Predictions of a model fitted to DFT

With ML-r2SCAN, we obtain for the Li2MgCl4(010) surface [No. 55] (from the bulk band edges) an E_vac − E_VBM of 7.99 eV.

Calculations on the (010) surface of Y2O3 [C2/m] (from the bulk band edges) with ML-r2SCAN yield an E_vac − E_VBM of 4.90 eV.

With ML-r2SCAN, we obtain for the (001) surface of LaMnO4 [I41/amd] (from the bulk band edges) an E_vac − E_VBM of 6.34 eV.

With ML-HSE06, we obtain for the calcium chromate(110) surface [No. 88] (from the bulk band edges) an E_vac − E_VBM of 8.74 eV.

Calculations on the KYbP2O7·2H2O(11-1) surface [No. 14] (from the bulk band edges) with ML-r2SCAN yield an E_vac − E_VBM of 6.62 eV.

Calculations on the Lu2GaFe3O9(10-14) surface [No. 148] (from the bulk band edges) with ML-HSE06 yield an E_vac − E_VBM of 7.22 eV.

With ML-HSE06, we obtain for the SrMgMn2O6(100) surface [No. 26] (from the bulk band edges) an E_vac − E_VBM of 6.72 eV.

With ML-HSE06, we obtain for the cadmium titanate(10-11) surface [No. 167] (from the bulk band edges) an E_vac − E_VBM of 7.51 eV.

With ML-HSE06, we obtain for the LaZrO3(100) surface [No. 62] (from the bulk band edges) an E_vac − E_VBM of 3.28 eV.

Calculations on the (11-20) surface of LiSr3TaO6 [R-3c] (from the bulk band edges) with ML-r2SCAN yield an E_vac − E_VBM of 3.79 eV.

With ML-HSE06, we obtain for the Bi2FeTiO6(100) surface [No. 1] (from the bulk band edges) an E_vac − E_VBM of 4.59 eV.

With ML-HSE06, we obtain for the Sr2Te3O8(110) surface [No. 15] (from the bulk band edges) an E_vac − E_VBM of 6.46 eV.

With ML-HSE06, we obtain for the Be3Al8SiHg3S20(111) surface [No. 15] (from the bulk band edges) an E_vac − E_VBM of 7.05 eV.

With ML-HSE06, we obtain for the CuMoTeO6(001) surface [No. 18] (from the bulk band edges) an E_vac − E_VBM of 8.58 eV.

With ML-r2SCAN+U, we obtain for the Fe3GeO6(201) surface [No. 8] (from the bulk band edges) an E_vac − E_VBM of 5.73 eV.

With ML-HSE06, we obtain for the (111) surface of Sr2Cu2O3 [C2/m] (from the bulk band edges) an E_vac − E_VBM of 4.77 eV.

Calculations on the (01-1) surface of Ba2InIrS3O3 [P-1] (from the bulk band edges) with ML-HSE06 yield an E_vac − E_VBM of 4.97 eV.

Calculations on the K3NbTeS3(001) surface [No. 6] (from the bulk band edges) with ML-r2SCAN+rVV10 yield an E_vac − E_VBM of 4.69 eV.

With ML-r2SCAN, we obtain for the La2MgAl2O7(100) surface [No. 113] (from the bulk band edges) an E_vac − E_VBM of 6.08 eV.

With ML-HSE06, we obtain for the calcium manganese pyrophosphate(101) surface [No. 2] (from the bulk band edges) an E_vac − E_VBM of 7.45 eV.

With ML-r2SCAN, we obtain for the CaSc2S4(110) surface [No. 227] (from the bulk band edges) an E_vac − E_VBM of 5.96 eV.

Calculations on the (110) surface of C8H8Br2CoN2In2 [C2/c] (from the bulk band edges) with ML-r2SCAN+rVV10 yield an E_vac − E_VBM of 5.70 eV.

With ML-HSE06, we obtain for the Nb3O7F(041) surface [No. 65] (from the bulk band edges) an E_vac − E_VBM of 8.42 eV.

With ML-r2SCAN, we obtain for the Tb4Y6Cd2Hg3Te20(001) surface [No. 129] (from the bulk band edges) (remark: 4f levels left out) an E_vac − E_VBM of 5.35 eV.